Estimates, from a fitted model

# ML-estimated band gap [electron-volts]; ML-estimated maximum zone-centre phonon frequency [cm⁻¹]; ML-estimated volume per atom V₀ [Å³]
ordered MnBr0.5Cl0.5O: 2.08 750 18.18
IrMgO3: 0.50 680 10.26
Al3.41In0.59Sb3As: 1.49 350 28.0
Eu4Y6Ti4Se4O19: 1.49 670 14.73
Cu1.5675Ag0.5225Zn1.06Ge0.95Se4: 1.33 280 22.3
Rb2K2SiO4: 4.82 880 18.79
In2AgSe2I3: 2.07 220 34.1
CrMoO6: 1.76 1100 14.48
LiBaP3O9: 7.88 1300 13.16
PbS0.99O0.01: 0.41 69 26.1
Mg3Ga2Ge6O18: 5.68 930 11.88
BaAl2SiSe6: 3.19 490 26.1
Na2Zn(SnTe3)2: 1.09 230 33.4
Sr3ZnN2O: 1.75 680 18.57
Zn3Ta1.98Nb0.02O8: 4.40 840 12.26
KSiInTe4: 1.59 380 35.5